Learned estimates of DFT results for real and hypothetical materials (not simulated directly).

non-crystalline Si₀.₉₁Ti₀.₀₆La₀.₀₃O₁.₁₈₆N₀.₅₃₃; ML-r²SCAN (remark: a learned potential made the glass); ΔE_f -2.28 eV/atom
amorphous Al51Y45As4 oxide; ML-HSE06 (remark: a learned potential made the glass); estimated E_gap (incl. tail states) 5.10 eV
ordered Mg₀.₅Cd₀.₅SiAs₂ in R32, Cd interstitial migration, ion charge: 2, path: the easiest; ML-r2SCAN on a learned potential's paths; migration energy 0.30 eV
IrO₇Pb₂Ru in Imma; ML-r²SCAN; shear modulus μ 90 GPa